# Machine-learning estimates for known or invented materials (not simulated directly)

When K0.5Ag0.5NbO3/Ba0.5Sr0.5TiO3 on AgTaO3(001) is calculated with an ML model of a dielectric-dependent hybrid with spin–orbit coupling (remark: this method failed a lab check), the valence band offset ΔEv (positive if lower in the second layer) is 0.13 eV.